Surrogate-model predictions

## Na(110) on a LiF(001) substrate
surrogate r²SCAN+rVV10 results
remark: this method failed a lab check: a work of adhesion's change between two substrates
work of separation (WoS): 0.21 J m⁻²

## Sc(0001) on a diamond-type C(110) substrate
surrogate r²SCAN+rVV10 results
remark: this method failed its lab check
work of separation (WoS): 5.26 J m⁻²

## orthorhombic YGe(111)/P-AuBr(001) junction
surrogate r²SCAN+rVV10 results
remark: this method failed a lab check: work of separation
work of interfacial separation: 0.6 J m⁻²

## orthorhombic TiSi(001)/InSe(0001) [P-6m2] junction
surrogate r²SCAN+rVV10 results
remark: this method failed a lab check: work of separation
work of interfacial separation: 0.68 J m⁻²

## TaN(11-20) [P-62m]/cubic AuZn(100) junction
surrogate r²SCAN+rVV10 results
work of interfacial separation: 2.01 J m⁻²

## orthorhombic Cu2SnTe3(010)/monoclinic MoTe2(001) junction
surrogate r²SCAN+rVV10 results
work of interfacial separation: 0.26 J m⁻²

## I4/mmm Sr2ZnN2(001) on R-3m KHoS2(10-11)
surrogate r²SCAN+rVV10 results
work of interfacial separation: 0.59 J m⁻²

## cubic perovskite RbCaF3(100)/trigonal SnS2(0001) junction
surrogate r²SCAN+rVV10 results
work of interfacial separation: 0.26 J m⁻²